Estimates, from a fitted model

# ML-estimated thermal conductivity [W/(m K)]; ML-estimated formation energy [eV/atom]; ML-estimated atomic volume Ω [Å³]; ML-estimated Debye temperature [K]
Fe2RbSe2 1.28 -0.69 22.9 196
Cr2MnSe4 2.90 -0.76 21.0 255
Zn0.7Hg0.3Te 1.49 -0.45 29.4 188
PbYS3 0.92 -1.40 24.1 231
Al2Sb6Eu5 1.25 -0.99 31.8 196
MgGeP2 21.5 -0.41 21.9 400
Cd2GeSe4 1.35 -0.56 26.4 193
FeTaP (Pnma) 9.1 -0.79 12.78 473
Ba0.2Pb0.8TiO3 1.97 -2.70 12.87 335
Re2Tb 12.5 -0.20 18.62 240
Zn0.86Mn0.14Se 4.10 -0.85 23.0 252
NiPrSb 7.3 -0.94 22.5 250
NdSbNi 6.1 -0.96 22.1 260
SiS2O6 5.5 -1.77 13.46 389
Ca3Hf2S7 1.57 -2.10 22.9 305
Al3Tl3MnTe6Se 0.453 -0.55 31.4 143